# Neural-network predictions for real and hypothetical materials

Ni₃Y/a-HfO₂ gate stack
functional: ML-DFT (r2SCAN)
remark: a learned potential made the glass; this method failed a lab check
effective workfunction Φ_eff: 3.66 eV

cubic Mo₃Ge [No. 223], paired Mo-on-Ge and Ge-on-Mo antisites, charge: 0
functional: ML-DFT (r2SCAN)
close anti-site pair energy: 2.70 eV

trigonal SrMg₂Sb₂(0001)/4H SiC(112̄0)
functional: ML-r2SCAN+rVV10 with HSE06 band edges
valence band offset Ev(film) − Ev(substrate): 0.84 eV

orthorhombic Ag₂CuVSe₂S₂ [No. 25]
functional: ML-DFT (r2SCAN)
isotopically pure average lattice thermal conductivity at 300 K (r2SCAN, BTE): 1.19 W/m-K

YAu2Sb [Cmcm]
functional: ML-DFT (r2SCAN)
bare plasma frequency ωpl: 3.83 eV

Zn₀.₅Cd₀.₂₅Mg₀.₂₅S₀.₆₈₇₅Se₀.₃₁₂₅/Ge heterojunction (substrate: GaAs(110))
functional: ML-HSE06 + spin-orbit coupling
remark: this method failed a lab check
conduction band offset Ec(second layer) − Ec(first layer): 0.04 eV

film of Rh on β-Ga₂O₃(010)
functional: ML-DFT (r2SCAN)
interface energy per unit area: 2.44 J m-2

InAs/In₀.₂₅Al₀.₃₇₅Ga₀.₃₇₅As heterojunction (substrate: InAs(001))
functional: ML-HSE06 + spin-orbit coupling
remark: this method failed a lab check
conduction band offset Ec(second layer) − Ec(first layer): 0.50 eV